ML-r²SCAN predicts that amorphous SiO<sub>2</sub>/HfO<sub>2</sub> with a mixed-oxide dipole layer (50% La, 50% Li) (remark: a learned potential made the glass; this method failed a lab check; the HfO2 is largely crystalline) has a change in threshold voltage of -0.793 V.
ML-r²SCAN gives amorphous SiO<sub>2</sub>/HfO<sub>2</sub> with a mixed-oxide dipole layer (75% Gd, 25% Eu) (remark: a learned potential made the glass; this method failed a lab check; the HfO2 is largely crystalline) a change in threshold voltage of -0.451 V.
ML-r²SCAN predicts that a-SiO<sub>2</sub>/a-HfO<sub>2</sub> (U oxide layer) (remark: a learned potential made the glass; this method failed a lab check; the HfO2 is largely crystalline) has a change in threshold voltage of -0.257 V.
ML-r²SCAN gives amorphous SiO<sub>2</sub>/HfO<sub>2</sub> with a mixed-oxide dipole layer (75% Cs, 25% Sr) (remark: a learned potential made the glass; this method failed a lab check; the HfO2 is largely crystalline) a change in threshold voltage of -2.056 V.
ML-r²SCAN predicts that SiO<sub>2</sub>/HfO<sub>2</sub> (amorphous, dipole layer: Mo oxide, cation dose: 3.6×10¹⁴/cm²) (remark: a learned potential made the glass; this method failed a lab check; the HfO2 is largely crystalline) has a change in threshold voltage of -0.245 V.
ML-r²SCAN gives amorphous SiO<sub>2</sub>/HfO<sub>2</sub> with a mixed-oxide dipole layer (75% Ce, 25% Ca) (remark: a learned potential made the glass; this method failed a lab check; the HfO2 is largely crystalline) a change in threshold voltage of -0.546 V.
ML-r²SCAN gives amorphous SiO2/HfO2 with an oxide layer of 75% La and 25% V (remark: a learned potential made the glass; this method failed a lab check; the HfO2 is largely crystalline) a change in threshold voltage of -0.502 V.
ML-r²SCAN gives amorphous SiO<sub>2</sub>/HfO<sub>2</sub> with a mixed-oxide dipole layer (50% Cs, 50% Hg) (remark: a learned potential made the glass; this method failed a lab check; the HfO2 is largely crystalline) a change in threshold voltage of -1.664 V.
ML-r²SCAN predicts that amorphous SiO<sub>2</sub>/HfO<sub>2</sub> with a mixed-oxide dipole layer (75% Yb, 25% Po) (remark: a learned potential made the glass; this method failed a lab check; the HfO2 is largely crystalline) has a change in threshold voltage of -0.600 V.
ML-r²SCAN gives amorphous SiO<sub>2</sub>/HfO<sub>2</sub> with a mixed-oxide dipole layer (75% Sm, 25% Bi) (remark: a learned potential made the glass; this method failed a lab check; the HfO2 is largely crystalline) a change in threshold voltage of -0.601 V.
ML-r²SCAN predicts that amorphous SiO<sub>2</sub>/HfO<sub>2</sub> with a mixed-oxide dipole layer (75% Ca, 25% Cs) (remark: a learned potential made the glass; this method failed a lab check; the HfO2 is largely crystalline) has a change in threshold voltage of -1.199 V.
ML-r²SCAN gives amorphous SiO2/HfO2 with an oxide layer of 75% Th and 25% Ba (remark: a learned potential made the glass; this method failed a lab check; the HfO2 is largely crystalline) a change in threshold voltage of -0.715 V.
ML-r²SCAN gives amorphous SiO<sub>2</sub>/HfO<sub>2</sub> with a mixed-oxide dipole layer (75% Zr, 25% Ba) (remark: a learned potential made the glass; this method failed a lab check; the HfO2 is largely crystalline) a change in threshold voltage of -0.530 V.
ML-r²SCAN gives amorphous SiO2/HfO2 with an oxide layer of 75% Tb and 25% Sn (remark: a learned potential made the glass; this method failed a lab check; the HfO2 is largely crystalline) a change in threshold voltage of -0.333 V.
ML-r²SCAN predicts that amorphous SiO2/HfO2 with an oxide layer of 75% Nd and 25% C (remark: a learned potential made the glass; this method failed a lab check; the HfO2 is largely crystalline) has a change in threshold voltage of -0.532 V.
ML-r²SCAN gives amorphous SiO2/HfO2 with an oxide layer of 75% W and 25% Yb (remark: a learned potential made the glass; this method failed a lab check; the HfO2 is largely crystalline) a change in threshold voltage of -0.144 V.